Estimates, from a fitted model

compound | ML-estimated melting temperature T_m [K]
CoNiGe: 1244
KFe2Br5: 775
Ni51Zr14: 1707
Sr3MoS6 [Fm-3m]: 1455
BeCr: 1998
Ba3CrO6: 1512
Rb3EuI6: 839
BaSi2S4: 1307
YNiZn: 1202
KRbLaCl5: 907
TlPb2Br5 [P21/c]: 643
SrPb2 [P63/mmc]: 1054
Ba0.86Cd0.14F2: 1391
BClO: 379
Zn2Sb2O5: 1130
LaHg0.9Ni0.1: 1137
Ce2Rh3P5: 1667
Pr6InRu2: 1063
Gd2Pd: 1249
Cr4C: 1666
CuI2: 649
Cr2CuSn: 1304
OBr: 270
PdIn3: 771